Surrogate-model predictions

Nb3Au(100) [Pm-3n] on gadolinium aluminate (001) [Pnma] by estimated r2SCAN+rVV10 (remark: this method failed a lab check: work of separation) -> W_sep 1.89 J/m²
AuSn(0001) [P63/mmc] on germanium monosulfide (100) [Pnma] by estimated r2SCAN+rVV10 (remark: this method failed a lab check: work of separation) -> W_sep 0.87 J/m²
Cmcm CrB(111) on Pm-3m HoHg(100) by estimated r2SCAN+rVV10 -> W_sep 3.38 J/m²
F-43m TmNiSb(110) on Fd-3m MgSc2S4(110) by estimated r2SCAN+rVV10 -> W_sep 1.33 J/m²
dimolybdenum nitride (001) [I41/amd] on Sr4As2O(001) [I4/mmm] by estimated r2SCAN+rVV10 (remark: this method failed a lab check: work of separation) -> W_sep 1.18 J/m²
Cmc21 Si2N2O(100) on Pmc21 AlGaN2(100) [wurtzite (11-20)] by estimated r2SCAN+rVV10 -> W_sep 2.82 J/m²
Cmcm SrSn(010) on P6/mmm LaCu2(0001) by estimated r2SCAN+rVV10 -> W_sep 1.4 J/m²
aluminum diboride (10-11) [P6/mmm] on TiRu(100) [Pm-3m] by estimated r2SCAN+rVV10 -> W_sep 4.28 J/m²
titanium(III) oxide (11-20) [R-3c] on yttrium monosilicide (010) [Cmcm] by estimated r2SCAN+rVV10 -> W_sep 1.48 J/m²
nickel ditelluride (0001) [P-3m1] on Ta6S(001) [C2/c] by estimated r2SCAN+rVV10 -> W_sep 2.83 J/m²
thallium(0001)/PtCoO2(01−12) interface by estimated r2SCAN+rVV10 (remark: this method has passed no lab check, and failed one on pairs that react) -> W_sep 1.31 J/m²
R3m NiS(11-20) on Pm-3m CoGa(110) by estimated r2SCAN+rVV10 -> W_sep 1.78 J/m²
lead fluorobromide (001) [P4/nmm] on boron phosphide (100) [F-43m] by estimated r2SCAN+rVV10 -> W_sep 0.25 J/m²
Pm-3m HoHg(110) on I4/mmm Ba2PbO4(110) by estimated r2SCAN+rVV10 (remark: this method failed a lab check: work of separation) -> W_sep 2.75 J/m²
iron monosilicide (100) [P213] on aluminum nitride (0001)A [P63mc] by estimated r2SCAN+rVV10 -> W_sep 2.6 J/m²
Ba3As2O8(0001) [R-3m] on magnesium bromide (0001) [P-3m1] by estimated r2SCAN+rVV10 -> W_sep 0.22 J/m²
YIr2(100) [Fd-3m] on niobium nitride (10-11) [P-6m2] by estimated r2SCAN+rVV10 -> W_sep 3.64 J/m²
titanium monoboride (001) [Pnma] on tungsten mononitride (10-10) [P-6m2] by estimated r2SCAN+rVV10 -> W_sep 3.04 J/m²
Pd3S(001) [Cmcm] on trivanadium silicide (110) [Pm-3n] by estimated r2SCAN+rVV10 -> W_sep 4.79 J/m²
P-1 Mg2V2O7(001) on P-31m BaSb2O6(10-11) by estimated r2SCAN+rVV10 -> W_sep 0.92 J/m²
P-6m2 TaN(11-20) on R-3m KLuS2(0001) by estimated r2SCAN+rVV10 (remark: this method failed a lab check: work of separation) -> W_sep 0.3 J/m²
Pnma Ni3B(010) on C2/m Ta2Te3(20-1) by estimated r2SCAN+rVV10 -> W_sep 1.89 J/m²
cobalt aluminide (110) [Pm-3m] on dicobalt boride (101) [I4/mcm] by estimated r2SCAN+rVV10 -> W_sep 4.42 J/m²
YZn(111) [Pm-3m] on Cu3Al(100) [Pmmn] by estimated r2SCAN+rVV10 -> W_sep 2.7 J/m²